# Surrogate-model predictions for possibly hypothetical materials (not simulated directly)

With ML-HSE06 + SOC, we obtain for the In0.4375Ga0.5625P0.3125Sb0.6875/Ga0.25In0.75As interface on a (001) InP substrate (remark: this method failed a lab check) an electron barrier from the first layer into the second of -0.67 eV.
Calculations on the Zn0.6875Hg0.3125Se/cadmium selenide interface on a (001) CdS substrate with ML-HSE06 + SOC (remark: this method failed a lab check) yield an electron barrier from the first layer into the second of -0.04 eV.
Calculations on the In0.5625Ga0.4375As0.6875Sb0.3125/Al0.3125In0.6875As interface on a (110) InAs substrate with ML-HSE06 + SOC (remark: this method failed a lab check) yield an electron barrier from the first layer into the second of 0.12 eV.
Calculations on the zinc selenide/Al0.3125In0.6875P interface on a (110) ZnSe0.9375Te0.0625 substrate with ML-HSE06 + SOC (remark: this method failed a lab check) yield an electron barrier from the first layer into the second of 0.19 eV.
With ML-HSE06 + SOC, we obtain for the In0.375Ga0.625As0.3125Sb0.6875/zinc telluride interface on a (110) InAs substrate (remark: this method failed a lab check) an electron barrier from the first layer into the second of 1.03 eV.
Calculations on the gallium phosphide/Al0.8125Ga0.1875As0.375P0.625 interface on a (001) GaAs0.75P0.25 substrate with ML-HSE06 + SOC (remark: this method failed a lab check) yield an electron barrier from the first layer into the second of -0.15 eV.
Calculations on the Ga0.875In0.125As/GaP0.5625As0.4375 interface on a (001) InP substrate with ML-HSE06 + SOC (remark: this method failed a lab check) yield an electron barrier from the first layer into the second of 0.35 eV.
Calculations on the InSb0.1875As0.8125/AlP0.875As0.125 interface on a (110) InAs substrate with ML-HSE06 + SOC (remark: this method failed a lab check) yield an electron barrier from the first layer into the second of 0.37 eV.
Calculations on the Ga0.125In0.875As/Al0.125In0.875P interface on a (110) InAs substrate with ML-HSE06 + SOC (remark: this method failed a lab check) yield an electron barrier from the first layer into the second of 0.43 eV.
With ML-HSE06 + SOC, we obtain for In0.25Ga0.75N/In0.0625Al0.3125Ga0.625N on GaN(10−10) (remark: this method failed a lab check) an electron barrier from the first layer into the second of 0.74 eV.
Calculations on the Ga0.5In0.5As/Al0.8125In0.1875P interface on a (001) Zn0.375Cd0.625Se substrate with ML-HSE06 + SOC (remark: this method failed a lab check) yield an electron barrier from the first layer into the second of 0.41 eV.
Calculations on the Ga0.8125In0.1875Sb/Ga0.5625Al0.4375Sb interface on a (110) GaSb substrate with ML-HSE06 + SOC (remark: this method failed a lab check) yield an electron barrier from the first layer into the second of 0.40 eV.